A machine-learned model estimated all of the following values to approximate the stated functional; they are not calculations or measurements. Some random noise has been added.

Property: pair stabilization energy (energy saved by combining two neutral defects into a neutral complex); system: the Ru_i defect paired with an extra vanadium atom between lattice sites at nearest-neighbour distance in TiO2 (P42/mnm); ML-HSE06 value: -0.5 eV.
The ML-HSE06 result for the pair binding energy (neutral charge states, negative if unbound) of one Li atom in an interstitial position next to an extra Pd atom between lattice sites in Si2N2O is 1.4 eV.
In ML-HSE06, the neutral-pair binding energy (positive when the pair is more stable than its separate neutral parts) associated with the S_i defect adjacent to the Al interstitial in β-Si3N4 is 4.3 eV.
Modelling C substituting for O in the first coordination shell of one Ba atom in place of a host In atom in bixbyite In2O3 with ML-HSE06, one finds that the association energy (energy released on pairing, with all species neutral) is 1.5 eV.
We report the ML-HSE06 pairwise binding energy for an interstitial Li atom in the first coordination shell of substitutional Sb on the C site in C (remark: all defects neutral) as 0.11 eV.
For a system consisting of an interstitial S atom adjacent to one Li atom in place of a host Mo atom in bulk 2H-MoS2, the ML-HSE06 pair binding energy (energy of the isolated neutral defects minus that of the neutral pair) is 1.12 eV.
Modelling the Au interstitial and a single Ag interstitial side by side in SrTiO3 (I4/mcm) with ML-HSE06, one finds that the complex binding energy (sum of the two neutral formation energies minus that of the neutral pair) is 2.0 eV.
In the ML-HSE06 description of Ca substituting for Ge with the Cd_Ge substitutional defect as its nearest neighbour in rutile GeO2, the defect-pair binding energy (all species neutral, positive for attraction) is -0.3 eV.
Using ML-HSE06, we find that the pair binding energy (energy of the isolated neutral defects minus that of the neutral pair) for an adsorbed Cu atom next to Mo on the W sublattice in monolayer WSe2 is about 1.3 eV.
As for La2O3 (P-3m1) with one F atom in an interstitial position sitting right next to one Na atom in place of a host La atom, the defect binding energy (pair and separate parts all uncharged, positive means bound) with ML-HSE06 comes out at 0.5 eV.
In the case of the Na-on-B substitution next to a single Hf interstitial in zinc-blende BAs, the defect-pair binding energy (all species neutral, positive for attraction) from ML-HSE06 is 3.76 eV.
At the ML-HSE06 level, the defect-pair binding energy for a pair of adjacent defects in C comprising the Cl-on-C substitution and a single Ru atom replacing C (remark: all defects neutral) is 4.7 eV.
Property: complex binding energy (sum of the two neutral formation energies minus that of the neutral pair); system: a defect pair in monolayer MoTe2 with H at a site normally held by Mo next to a single Pt adatom; ML-HSE06 value: 3.62 eV.
Within the ML-HSE06 approximation, the complex binding energy (sum of the two neutral formation energies minus that of the neutral pair) for the Si_F substitutional defect with Hf at an interstitial site as its nearest neighbour in CaF2 takes the value 3.12 eV.
